Values estimated by a neural network for real and hypothetical materials (not simulated directly):

a-B3N73Si24 (2.811 g/cc) / ML-r²SCAN (remark: a learned potential made the glass) / static dielectric constant: 8.2
amorphous SiO2-doped TiO2 (20 mol% SiO2) / ML-r²SCAN (remark: a learned potential made the glass) / static dielectric constant: 20.3
a-As35Te35Se16S14 / ML-r²SCAN (remark: a learned potential made the glass) / static dielectric constant: 18.1
a-Ge44As26Te16S14 / ML-r²SCAN (remark: a learned potential made the glass) / static dielectric constant: 22.8
amorphous Bi42Zr36Hf22 oxide / ML-r²SCAN (remark: a learned potential made the glass) / static dielectric constant: 24.3
a-SnO2-P2O5-ZnO (molar ratio 63.8:22.7:13.5) / ML-r²SCAN (remark: a learned potential made the glass) / static dielectric constant: 10.0
amorphous Si41Hf32S27 oxide / ML-r²SCAN (remark: a learned potential made the glass) / static dielectric constant: 6.64
a-TiO2-GeO2-Nb2O5 (molar ratio 54.9:41.5:3.6) / ML-r²SCAN (remark: a learned potential made the glass) / static dielectric constant: 15.2
a-ZrO2-TiO2-HfO2-Nb2O5 (molar ratio 53.3:27.1:19.1:0.5) / ML-r²SCAN (remark: a learned potential made the glass) / static dielectric constant: 24.0
a-TiO2-Ta2O5-ZrO2 (molar ratio 86:7.5:6.5) / ML-r²SCAN (remark: a learned potential made the glass) / static dielectric constant: 29.3
a-La2O3-SiO2-SrO (molar ratio 34.2:33.6:32.2) / ML-r²SCAN (remark: a learned potential made the glass) / static dielectric constant: 17.4
a-Sr0.47Al0.44B0.09O0.51N0.51 / ML-r²SCAN (remark: a learned potential made the glass) / static dielectric constant: 12.3
amorphous Al53Y25Si22 oxide / ML-r²SCAN (remark: a learned potential made the glass) / static dielectric constant: 9.6
amorphous B72Nb16Ba12 oxide / ML-r²SCAN (remark: a learned potential made the glass) / static dielectric constant: 7.6
a-Ga0.47Al0.24Si0.17Sr0.12O1.07N0.3 / ML-r²SCAN (remark: a learned potential made the glass) / static dielectric constant: 10.2
a-Se41In27Ta21Ag11 / ML-r²SCAN (remark: a learned potential made the glass) / static dielectric constant: 23.5
a-Se44Te32Ge24 / ML-r²SCAN (remark: a learned potential made the glass) / static dielectric constant: 13.2
a-ZnO-Al2O3-In2O3 (molar ratio 80.2:16.8:3) / ML-r²SCAN (remark: a learned potential made the glass) / static dielectric constant: 11.1
amorphous Ge32S33Se35 / ML-r²SCAN (remark: a learned potential made the glass) / static dielectric constant: 6.93
amorphous In55Sb27Al18 alloy / ML-r²SCAN (remark: a learned potential made the glass) / static dielectric constant: 25.1
a-TiO1.15N0.57 / ML-r²SCAN (remark: a learned potential made the glass) / static dielectric constant: 36.2
amorphous Ti75Nb25 oxide / ML-r²SCAN (remark: a learned potential made the glass) / static dielectric constant: 30.6
a-Si0.55Ca0.34Mg0.11O0.68N0.58 / ML-r²SCAN (remark: a learned potential made the glass) / static dielectric constant: 10.4
amorphous Co54Al35Hf7Bi4 oxide / ML-r²SCAN (remark: a learned potential made the glass) / static dielectric constant: 12.7